Machine-learning estimates.

Calculations on amorphous silicon phosphorus tellurium oxide (P/(Si+P+Te) = 0.32, Te/(Si+P+Te) = 0.12) with ML-r²SCAN with HSE06's shift (remark: a learned potential made the glass; this method failed a lab check) yield an estimated Tauc gap energy ET of 4.7 eV.